Estimated by a model fitted to DFT

tetragonal MoO2 (001) on top of SrNiF6 (10-10) by ML-predicted r²SCAN+rVV10 (remark: this method failed a lab check: work of separation) → work of separation per unit area 2.22 J m⁻²
Fd-3m YRh2(111) on R3m MoS2(0001) by ML-predicted r²SCAN+rVV10 (remark: this method failed a lab check: work of separation) → work of separation per unit area 1.89 J m⁻²